Estimates, from a fitted model

ML-estimated fundamental gap [eV]
Cs₂Si₃(LaSe₅)₂, 2.73
NiGeS₃, 1.55
Tl₂In₂SeS₂.₉₇O₀.₀₃, 2.27
TmAgO3 (space group R-3), 1.76
cadmium zinc scandium selenide (Cd₀.₇Zn₀.₃Sc₂Se₄), 1.51
silver copper chloride (AgCu₆Cl₆), 2.96
CoSi₂C₂N₂O₆, 4.31
K2CdBi2Se5, 1.13
barium niobium telluride (Ba₀.₉₄Nb₀.₀₆Te), 2.37
Rb₄SnTeO₆, 3.77
cobalt oxide (CoO₃), 1.42
Sn0.9Ge0.1S2, 2.37
Sr₂Sc₂Ti₂SnO₁₁, 3.29
molybdenum chromium oxide (Mo₀.₁Cr₁.₉O₃), 2.86
sodium gold selenide (Na₃Au₈Se₆), 1.43
monoclinic sodium lanthanum niobium oxide (NaLa₂NbO₆) (space group No. 14), 3.93
P₀.₁V₁.₉Ca₄Se₆O₂₁, 3.13
sodium potassium lithium antimonide (NaK₁.₆Li₀.₄Sb), 1.13
P₀.₉₅Al₀.₀₅, 1.30
Cd₀.₁In₀.₉Te₀.₀₃As₀.₉₇, 0.53
Ce₂TeN₂, 1.50
SrCd(CO₃)₂, 5.18
lithium thulium selenide (LiTmSe₂), 2.86
Cu₃V₆O₆N₈, 0.84
zinc cadmium sulfide (Zn₀.₂₁Cd₀.₇₉S), 2.61
GdBi6B2BrO13, 3.10
Ag2Zn0.3Ni0.7AlF7, 4.46
cadmium zinc selenide (Cd₀.₉₈Zn₀.₀₂Se), 1.74
Ba₅Se₄S, 3.34
thallium cobalt samarium oxide (Tl₄CoSmO₅), 1.56
Ca2Ta2PbO9 (space group Cmc21), 3.47
Cs0.85Rb0.15Nd2CuSe4, 1.56